Estimates for ideal, clean interfaces

- cubic Fe(111) on top of orthorhombic PtSi(100): estimated r2SCAN+rVV10 interfacial work of separation 4.3 J/m2
- orthorhombic BaCO3(101) on top of scheelite CaWO4(001): estimated r2SCAN+rVV10 interfacial work of separation 0.73 J/m2
- P63/mmc Ru(10-10) on I41md TaAs(103): estimated r2SCAN+rVV10 interfacial work of separation 3.61 J/m2
- hexagonal MoC(10-11) on top of hexagonal CdSe(0001)B: estimated r2SCAN+rVV10 (remark: this method failed a lab check: work of separation) interfacial work of separation 1.99 J/m2
- Fm-3m Th(110) on I41/a ZrGeO4(001): estimated r2SCAN+rVV10 (remark: this method failed a lab check: work of separation) interfacial work of separation 2.48 J/m2
- D88 Ti5Si3(0001) on top of cubic AlP(111)A: estimated r2SCAN+rVV10 (remark: this method failed a lab check: work of separation) interfacial work of separation 2.68 J/m2
- tetragonal Hf2Si(001) on top of tetragonal Ca4Sb2O(001): estimated r2SCAN+rVV10 (remark: this method failed a lab check: work of separation) interfacial work of separation 1.61 J/m2
- tetragonal Nb3B2(110) on top of hexagonal Zr3Al3C5(0001): estimated r2SCAN+rVV10 interfacial work of separation 3.69 J/m2
- tetragonal Zr5Te4(110) on top of orthorhombic RuB2(100): estimated r2SCAN+rVV10 interfacial work of separation 1.87 J/m2
- orthorhombic BaPd(010) on top of β-Zr2N2S(0001): estimated r2SCAN+rVV10 (remark: this method failed a lab check: work of separation) interfacial work of separation 0.94 J/m2
- Pnma Sr3SiO(100) on Cmcm Al2TiO5(010): estimated r2SCAN+rVV10 interfacial work of separation 1.15 J/m2
- tetragonal BaO2(001) on top of orthorhombic SiS2(010): estimated r2SCAN+rVV10 interfacial work of separation 0.32 J/m2